Surrogate-model predictions

ML-r2SCAN+rVV10 predicts that TaN(11-20) (P-62m) on matlockite-type CaHBr(001) (remark: this method failed a lab check: work of separation) has an ideal work of separation of 0.26 J m⁻². ML-r2SCAN+rVV10 gives Fd-3m Fe3O4(100) on Fm-3m HoAs(100) an ideal work of separation of 1.98 J m⁻². ML-r2SCAN+rVV10 predicts that tetragonal ZrH2(101) on hexagonal WN(10-10) has an ideal work of separation of 2.6 J m⁻². ML-r2SCAN+rVV10 predicts that cubic CaTe(100) on stannite-type Cu2CdSnTe4(001) has an ideal work of separation of 0.63 J m⁻². ML-r2SCAN+rVV10 predicts that In(101) on MgAl2O4(001) (spinel structure) (remark: this method failed a lab check: a work of adhesion's change between two substrates) has an ideal work of separation of 0.43 J m⁻². ML-r2SCAN+rVV10 gives rhombohedral Ti8C5(0001) on cubic PrB6(111) an ideal work of separation of 4.05 J m⁻². ML-r2SCAN+rVV10 predicts that tetragonal TaAs(101) on tetragonal AgInS2(101) (remark: this method failed a lab check: work of separation) has an ideal work of separation of 1.72 J m⁻². ML-r2SCAN+rVV10 predicts that Pb(001) on Nb2O5(111) (B-type pentoxide structure) (remark: this method failed a lab check: a work of adhesion's change between two substrates) has an ideal work of separation of 0.42 J m⁻².